Wherever a method is named below, the value is a machine-learned estimate of what it would give, not a calculation or measurement. Some random noise has been added.

The complex binding energy (neutral defects, positive means attraction) for Mn on La's site next to interstitial S in rhombohedral LaAlO3 (R-3c), according to surrogate HSE06, is 4.24 eV.
The surrogate HSE06 functional places the binding energy (positive if they attract) (between neutral defects) for hafnium-site silicon neighboring an interstitial sodium atom (Si<sub>Hf</sub>–Na<sub>i</sub>) in monoclinic hafnium oxide (P2<sub>1</sub>/c, no. 14) at 1.9 eV.
The surrogate r²SCAN value of the interface segregation energy (referenced to the dopant inside the semiconductor, negative if the best interface site attracts it) for the Se_Si substitutional defect where WC meets Si (111) (remark: an idealized interface) is -2.7 eV.
If surrogate HSE06 is used for the Ni_i-C_i associate in AlAs (aluminium arsenide), the resulting E_bind (neutral pair from neutral constituents, > 0 is attractive) is about 2.1 eV.
Property: relaxed interfacial work of separation; system: HfO2 (210) (polar orthorhombic hafnia type) coated with Pd (001), with an amount of sulfur equivalent to 0.50 ML at the boundary (remark: this method failed a lab check: a work of adhesion's change between two substrates); surrogate r2SCAN+rVV10 value: 0.60 J/m².
The Eb (neutral defects, energy released on pairing) for W on the Si site paired with interstitial W (W_{Si}–W_{i}) in zinc blende SiGe (long-range-ordered alloy), according to surrogate HSE06, is 2.2 eV.
For the zirconium interstitial paired with a sulfur substitutional on oxygen in θ-Al$_2$O$_3$, the surrogate HSE06 E$_b$ (energy cost of separating the pair) for neutral defects is -0.79 eV.
Using surrogate r²SCAN, we find that the work of separation for Au (001) in contact with α-MoB-structured WB (112) across an interface containing carbon at 1.11 monolayer coverage (remark: not checked against measurements) is 0.9 J/m².
Property: cumulative binding energy; system: a vacancy whose nearest neighbours include three Bi and one P in Si (remark: all defects neutral); surrogate HSE06 value: 6.9 eV.
For a system consisting of the Fe_i defect at the interface of Ge (110) with an overlayer of YPt3 (remark: an idealized interface), the surrogate r²SCAN interfacial dopant segregation energy is -2.0 eV.
For a system consisting of a Nb–vacancy defect pair (Nb_i–v_Ge) in Ge, the surrogate HSE06 association energy (neutral pair from neutral constituents, isolated defects minus complex) is about 2.72 eV.
